Approximate values from a learned model (not simulated directly)

TbAu2LuS4 (Cc, monoclinic) by ML-r2SCANh (remark: without LO-TO splitting) => highest optical phonon frequency at Γ 382 cm^-1
EuCrP2O8 (Pmmm, orthorhombic) by ML-r2SCAN+U (remark: without LO-TO splitting) => highest optical phonon frequency at Γ 1144 cm^-1
BaCs2I4 (I-42d, tetragonal) by ML-r2SCAN+rVV10 (remark: without LO-TO splitting) => highest optical phonon frequency at Γ 111 cm^-1
Pa2CePbO8 (I-4m2, tetragonal) by ML-r2SCANh (remark: without LO-TO splitting) => highest optical phonon frequency at Γ 629 cm^-1
Sr2SiO3Br2 (I4/m) by ML-r2SCAN meta-GGA (remark: without LO-TO splitting) => highest optical phonon frequency at Γ 1039 cm^-1
Sc2Zn3N4 (R-3, rhombohedral) by ML-r2SCAN meta-GGA (remark: without LO-TO splitting) => highest optical phonon frequency at Γ 666 cm^-1
RhO2 (P42/mnm) by ML-r2SCAN meta-GGA (remark: without LO-TO splitting) => highest optical phonon frequency at Γ 703 cm^-1
Ti3ZnLa2Ca2O12 (P1, triclinic) by ML-r2SCAN meta-GGA (remark: without LO-TO splitting) => highest optical phonon frequency at Γ 804 cm^-1
CsTl4SbAl4Ge5O20 (P-4, tetragonal) by ML-HSE06 hybrid DFT (remark: without LO-TO splitting) => highest optical phonon frequency at Γ 983 cm^-1
FeU2Se5 (C2/c) by ML-r2SCAN meta-GGA (remark: without LO-TO splitting) => highest optical phonon frequency at Γ 212 cm^-1
Ni2CdNpF12 (P-1, triclinic) by ML-r2SCAN+U (remark: without LO-TO splitting) => highest optical phonon frequency at Γ 616 cm^-1
NbTiAgO5 (P2_1/c, monoclinic) by ML-r2SCANh (remark: without LO-TO splitting) => highest optical phonon frequency at Γ 925 cm^-1
C28H36N2 (P-1) by ML-r2SCAN meta-GGA (remark: without LO-TO splitting) => highest optical phonon frequency at Γ 3163 cm^-1
VNiLiO4 (Cmcm, orthorhombic) by ML-r2SCAN+U (remark: without LO-TO splitting) => highest optical phonon frequency at Γ 902 cm^-1
TaNa7O6 (P3_112, trigonal) by ML-r2SCAN meta-GGA (remark: without LO-TO splitting) => highest optical phonon frequency at Γ 698 cm^-1
WLaO4 (P2_1, monoclinic) by ML-r2SCANh (remark: without LO-TO splitting) => highest optical phonon frequency at Γ 846 cm^-1